crystal, symmetry, system, theory, remark, result
β-AlIn0.25Ga0.75O3/β-Al1.25In0.25Ga0.5O3 on β-Al0.5Ga1.5O3(−201), -, -, an ML model of a dielectric-dependent hybrid + spin-orbit coupling, this method failed a lab check, band offset VBM(β-AlIn0.25Ga0.75O3) − VBM(β-Al1.25In0.25Ga0.5O3) 0.08 eV
Cs9TePt3C43, "Pmm2, #25", (1 1 0) slab, ML-r²SCAN, -, workfunction 2.84 eV
Na2CuCr2O8, "P-1, #2", "neutral missing oxygen atom, at the O-rich extreme", ML-r²SCAN+U, -, E_form 1.97 eV
SrAs2, "P21/c, #14", "V_Sr migration, path: the easiest", ML-HSE06 on a learned potential's paths, -, barrier height for migration 0.86 eV
a-Al0.6Ga0.4O1.5/4H-SiC insulator-semiconductor interface, -, -, ML-r²SCAN with hybrid band edges, a learned potential made the glass; this method failed a lab check, electron injection barrier -0.03 eV
Ca2Tc3Si, "P63/mmc, #194", -, ML-r²SCAN, -, formation energy from the elements -0.19 eV/atom
amorphous Si54Zr24B22 oxynitride with 42% N, -, -, ML-r²SCAN+rVV10, a learned potential made the glass, gravimetric density 3.29 g cm⁻³
NiAl (110)–B-ended TiB2 (0001) interface, -, -, ML-r²SCAN+rVV10, this method failed a lab check, interfacial cleavage energy 4.04 J m⁻²
MnBr2 (manganese(II) bromide), "Pnma, #62", "migration of the bromine interstitial, ion charge: -1, path: the easiest", ML-r²SCAN+rVV10 on a learned potential's paths, -, barrier height for migration 0.14 eV
Fe5As, Cmmm, -, ML-r²SCAN, -, plasma energy ħω_p 4.72 eV
amorphous Ge43Si9Se48, -, -, ML-r²SCAN with HSE06's shift, a learned potential made the glass; this method failed a lab check, estimated Tauc optical gap 0.88 eV
YIn on CdSe(000-1), -, -, ML-r²SCAN, -, interface energy per unit area -1.69 J m⁻²
NaSbO3/CaHfO3 on a (001) SrZrO3 substrate, -, -, an ML model of a dielectric-dependent hybrid + spin-orbit coupling, this method failed a lab check, band offset CBM(CaHfO3) − CBM(NaSbO3) 3.95 eV
ML GaTe in contact with AuIn2 (111), -, -, ML-r²SCAN+rVV10, -, unrelaxed work of adhesion 0.33 J m⁻²
ML PdSe2 in contact with NiSi2 (111), -, -, ML-r²SCAN+rVV10 with HSE06 band edges, this method failed a lab check, electron injection barrier 0.98 eV
Ga3AlP4, P-43m, "Cr on Ga's site, in the growth that favours it most", ML-r²SCAN with HSE06 band edges, further charges may be stable, ΔHf (EF = E_VBM + Eg/2) 1.57 eV
Cs2KAlSb2, "Ibam, #72", "single Al ↔ Cs site swap, charge: 0", ML-r²SCAN+rVV10, -, formation energy of a pair of neighbouring anti-site defects 3.10 eV
MgS0.9375Se0.0625/In0.5Ga0.5P on a (001) GaAs substrate, -, -, ML-HSE06 + spin-orbit coupling, this method failed a lab check, band offset CBM(In0.5Ga0.5P) − CBM(MgS0.9375Se0.0625) -0.44 eV
Li3InAs2, "P42/nmc, #137", (2 0 1) slab, ML-r²SCAN, -, surface formation energy 0.54 J m⁻²
Sn (tin), "R-3m, #166", dilute Pt impurity, ML-r²SCAN+rVV10, -, solution enthalpy referenced to the pure solute element -0.07 eV
β-Al0.5In0.5GaO3/β-Al0.75In0.25GaO3 on a (001) β-In0.25Ga1.75O3 substrate, -, -, an ML model of a dielectric-dependent hybrid + spin-orbit coupling, this method failed a lab check, band offset CBM(β-Al0.75In0.25GaO3) − CBM(β-Al0.5In0.5GaO3) 0.40 eV
Y2Rh6H, "Fm-3m, #225", -, ML-PBEsol, -, room-temperature resistivity 13.4 μΩ·cm
tetragonal WO3 (001)/monoclinic LaVO4 (011), -, -, ML-r²SCAN+rVV10 with HSE06 band edges, -, band offset VBM(WO3) − VBM(LaVO4) -0.67 eV
amorphous Zr74Nb22Bi4 oxide, -, -, ML-r²SCAN+rVV10, a learned potential made the glass, modulus of elasticity in tension 123 GPa
Ca2Ta2O7 (calcium pyrotantalate), "P21, #4", -, ML-r²SCAN, -, estimated bandgap energy 3.98 eV
"PtSb on Si(001), with segregated P", -, -, ML-r²SCAN with HSE06 band edges, this method failed a lab check, electron injection barrier 0.52 eV
Se0.52Si0.21S0.19Sb0.08 glass, -, -, ML-r²SCAN+D3, a learned potential made the glass, ΔEf -0.35 eV/atom
AgCdCl6, "P-1, #2", -, ML-HSE06, -, estimated bandgap energy 1.35 eV
silicon tin oxynitride glass (Si0.79Sn0.21O1.31N0.46), -, -, ML-r²SCAN, a learned potential made the glass, static relative permittivity εr 7.17
Te0.48Sb0.27Hf0.25 glass, -, -, ML-r²SCAN+rVV10, a learned potential made the glass, gravimetric density 7.34 g cm⁻³
Zr0.43Y0.3Hf0.27Ox glass, -, -, ML-r²SCAN, a learned potential made the glass, static relative permittivity εr 21.4
Si0.59Al0.31Sn0.1Ox glass, -, -, ML-r²SCAN+rVV10, a learned potential made the glass, gravimetric density 2.85 g cm⁻³